Output of a DFT surrogate for materials that may not exist (not calculations)

a-Al0.41Ca0.28Si0.24Y0.07O1.48 by ML-r2SCAN+rVV10 (remark: a learned potential made the glass) → Young's modulus 91 GPa
a-AlMgOxNy (Al:Mg = 92:8, O:N = 83:17) by ML-r2SCAN+rVV10 (remark: a learned potential made the glass) → Young's modulus 169 GPa
a-Ge0.38Te0.15Se0.34S0.13 by ML-r2SCAN+rVV10 (remark: a learned potential made the glass) → Young's modulus 21.6 GPa
amorphous Mo0.76Y0.24 alloy by ML-r2SCAN meta-GGA (remark: a learned potential made the glass; the modulus is about 15% above a fully relaxed glass's) → Young's modulus 91 GPa
a-Zn0.81Si0.19O1.19 by ML-r2SCAN+rVV10 (remark: a learned potential made the glass) → Young's modulus 85 GPa
a-Hf0.36Mg0.04N0.6 by ML-r2SCAN meta-GGA (remark: a learned potential made the glass; the modulus is about 15% above a fully relaxed glass's) → Young's modulus 171 GPa
a-Al0.64Hf0.27Zr0.09O1.68 by ML-r2SCAN+rVV10 (remark: a learned potential made the glass) → Young's modulus 154 GPa
a-NbSiOxNy (Nb:Si = 67:33, O:N = 54:46) by ML-r2SCAN+rVV10 (remark: a learned potential made the glass) → Young's modulus 125 GPa
amorphous Zn53W25Ge22 oxide by ML-r2SCAN+rVV10 (remark: a learned potential made the glass) → Young's modulus 62 GPa
amorphous Si46Al45La9 oxide by ML-r2SCAN+rVV10 (remark: a learned potential made the glass) → Young's modulus 89 GPa
amorphous C96Cu4 at 2.369 g/cm³ by ML-r2SCAN+rVV10 (remark: a learned potential made the glass) → Young's modulus 303 GPa
a-Mn0.48Ge0.52 (2.610 g/cc) by ML-r2SCAN+rVV10 (remark: a learned potential made the glass) → Young's modulus 119 GPa
amorphous Cu0.82Ag0.12Ga0.06 alloy by ML-r2SCAN+rVV10 (remark: a learned potential made the glass) → Young's modulus 81 GPa
a-Ge0.25Te0.07Se0.68 by ML-r2SCAN+rVV10 (remark: a learned potential made the glass) → Young's modulus 13.8 GPa
a-B0.67Al0.33O1.5 by ML-r2SCAN+rVV10 (remark: a learned potential made the glass) → Young's modulus 55 GPa
amorphous Zr55Al41Ti4 oxide by ML-r2SCAN+rVV10 (remark: a learned potential made the glass) → Young's modulus 144 GPa